ML estimates for materials that may not exist.

ML-r2SCAN run on Ta₄AlY(201) slab [Pbam] finished: surface energy = 2.11 J/m2
ML-r2SCAN run on Ca2Cu9Au [Pmmm], (001) surface finished: surface energy = 1.21 J/m2
ML-r2SCAN run on tantalum digermanide(131) slab [Fddd] finished: surface energy = 1.47 J/m2
ML-r2SCAN run on TiIr₂O₆(130) slab [Cmmm] finished: surface energy = 1.51 J/m2